Estimates for ideal, clean interfaces

ML-estimated r2SCAN+rVV10 predicts that a P42/mnm IrO2 (101)/I4/mcm Ir3Si (101) junction has a work of separation of 3.5 J/m². ML-estimated r2SCAN+rVV10 gives a P63/mmc Mg (0001)/Fm-3m Ir (111) junction a work of separation of 3.6 J/m². ML-estimated r2SCAN+rVV10 predicts that a Pm-3m ZrRu (110)/P63/mmc WSe2 (0001) junction (remark: this method failed a lab check: work of separation) has a work of separation of 1.2 J/m². ML-estimated r2SCAN+rVV10 predicts that a R-3m PtTe (0001)/Cmc21 Ge2ON2 (010) junction (remark: this method failed a lab check: work of separation) has a work of separation of 0.5 J/m². ML-estimated r2SCAN+rVV10 predicts that an I4/mmm SrGa4 (103)/I222 Ag2BaSnS4 (010) junction (remark: this method failed a lab check: work of separation) has a work of separation of 0.8 J/m². ML-estimated r2SCAN+rVV10 predicts that a CuAu (101)/rutile-structured GeO2 (110) stack (remark: this method failed a lab check: a work of adhesion's change between two substrates) has a work of separation of 0.9 J/m². ML-estimated r2SCAN+rVV10 gives a Pm-3m SrTl (100)/P-4m2 CdZnTe2 (001) [zincblende (100)] junction (remark: this method failed a lab check: work of separation) a work of separation of 1.3 J/m². ML-estimated r2SCAN+rVV10 predicts that a Be (0001)/LiNbO3 (11−20) stack (remark: this method failed a lab check: a work of adhesion's change between two substrates) has a work of separation of 1.4 J/m².